These calculated values have been blurred a little, so none is exact.

System: La₂Sn₅/AlN (101̄0) (remark: this method failed its lab check); functional: approximate r2SCAN with HSE06 band edges; p-type Schottky barrier height: 3.22 eV.
The approximate r2SCAN number for the binding energy Eb for (Ge_Si–Nᵢ)⁺¹ formed from Ge_Si⁰ + Nᵢ⁺¹ (positive means attraction) of the Nᵢ–Ge_Si center in Si is about 0.3 eV.
The approximate r2SCAN value of the impurity energy at the interface relative to the Si interior for the Si₀.₅Ge₀.₅/Si(110) heterojunction with Zn on an interfacial Ge or Si site (1.19 × 10¹⁴ atoms per square centimeter) (remark: the alloy is an ordered stand-in) is about -0.39 eV.
Using approximate HSE06, we find that the binding energy Eb for (N_O–V_Zn)⁺⁵ formed from N_O⁺⁴ + V_Zn⁺¹ (positive means attraction) for the V_Zn–N_O center in InGaZnO₄ (P2/m, ordered arrangement of the alloy atoms) (remark: the host may rearrange around N_O–v_Zn(+5); N_O–v_Zn(+5) may not be converged; N_O–v_Zn can rearrange into a lower defect; N_O(+4) may not be converged; the host may rearrange around v_Zn(+1); a lower state of v_Zn(+1) may be missing) is about 3.34 eV.
The approximate HSE06 data give the metastable (+2/+1) defect level below the bottom of the conduction band for C on O's site next to Mg on Hf's site in HfZrO4 (Pc, an ordered alloy) as 2.3 eV.
Evaluating the CBO (Zn₀.₃₁₂₅Mg₀.₆₈₇₅Te relative to Zn₀.₅₆₂₅Mg₀.₄₃₇₅Se₀.₀₆₂₅Te₀.₉₃₇₅) for the Zn₀.₅₆₂₅Mg₀.₄₃₇₅Se₀.₀₆₂₅Te₀.₉₃₇₅–Zn₀.₃₁₂₅Mg₀.₆₈₇₅Te heterointerface grown on Zn₀.₃₁₂₅Mg₀.₆₈₇₅Te(110) with approximate HSE06 + spin-orbit coupling gives about 0.15 eV.
Applied to rhombohedral FeBO₃ (0001) grown on orthorhombic Sr₂Si (010), approximate r2SCAN+rVV10 with HSE06 band edges gives the VBO (FeBO₃ relative to Sr₂Si) as about -2.0 eV.
Going by approximate r2SCAN, the (-2/-4) defect level above the top of the valence band for the V_O–Ti_Hf center in ferroelectric orthorhombic HfO₂ should be 5.2 eV.
The CBO (ZnTe relative to Hg₀.₂₅Zn₀.₇₅S₀.₁₂₅Te₀.₈₇₅) that approximate HSE06 + spin-orbit coupling assigns to the Hg₀.₂₅Zn₀.₇₅S₀.₁₂₅Te₀.₈₇₅–ZnTe heterointerface grown on GaSb(001) is 0.9 eV.
For the (-2/-3) defect level above the top of the valence band for the V_Ge–C_Ge center in Ge, the approximate r2SCAN value is 0.6 eV.
Based on approximate PBE0, the (+1/-2) defect level above the top of the valence band for the Si_Hf–C_O center in ordered Hf₀.₅Zr₀.₅O₂ (Pc, ordered arrangement of the alloy atoms) is estimated at about 4.05 eV.
Turning to Ir Σ27(115) with P_i at GB site 1 and H_i at GB site 3, the approximate r2SCAN per-defect segregation energy amounts to -2.33 eV.
